{"compound": "Tb3CuSiS7", "space_group": "P6_3", "method": "ML-HSE06", "below-bandgap Fresnel reflectance": 0.190}
{"compound": "palladium indium oxide Pd6InO8", "space_group": "Fm-3m", "method": "ML-r2SCAN", "ε2 at 1.5 eV excluding the intraband (Drude) term": 1.73}
{"compound": "platinum aluminum selenide Pt8Al2Se", "space_group": "P4/mmm", "method": "ML-r2SCAN", "daylight transmittance of a 10 nm film [%]": 13.0}
{"compound": "Pm-3m FeNi3 (100) contact on P2_1/c lanthanum vanadate (001)", "method": "ML-r2SCAN+rVV10 with HSE06 band edges", "remark": "this method failed a lab check", "EF − Ev at the interface [eV]": 4.16}